Approximate values: calculated results with some random noise added.

The predicted conduction band discontinuity ΔEc (positive if higher in GaSe) for 1L-GaSe/1L-GaTe, using approximate r2SCAN+rVV10 with HSE06 band edges, is 0.3 eV.
For BaHf0.5Ti0.5O3/SrSnO3 on BaHf0.5Ti0.5O3(001) (remark: this method failed a lab check: barrier for electrons), the conduction band discontinuity ΔEc (positive if higher in SrSnO3) at the approximate dielectric-dependent hybrid + SOC level of theory is about -0.73 eV.
If you need the vacancy formation energy for Ag migration by the vacancy mechanism in Mo (Im-3m, bcc, on Mo's site, paired with a vacancy of Mo), approximate r2SCAN gives about 2.76 eV.
The valence band discontinuity ΔEv (positive if higher in C) obtained with approximate r2SCAN+rVV10 with HSE06 band edges for Fd-3m C(110) on Fd-3m La2Hf2O7(110) is about 1.23 eV.
Modelling Ga on As's site next to Zn on Ga's site in zinc-blende GaAs (F-43m) with approximate HSE06, one finds that the E_bind for neutral pair from neutral constituents (> 0 is attractive) is 1.35 eV.
